crystal, system, method, remark, transition level ε(0/-) measured from the VBM [eV]
cubic gadolinia, native Gd interstitial, ML-HSE, further charges may be stable, 5.10